Estimates for ideal, clean interfaces

{"compound": "cubic YPt₂(110) on cubic Mg₂Si(110)", "method": "ML-estimated r2SCAN+rVV10", "remark": "this method failed a lab check: work of separation", "interfacial work of separation [J m-2]": 2.65}
{"compound": "monoclinic Pt₃Si(111̄) on orthorhombic OsAs₂(010)", "method": "ML-estimated r2SCAN+rVV10", "remark": "this method failed a lab check: work of separation", "interfacial work of separation [J m-2]": 2.47}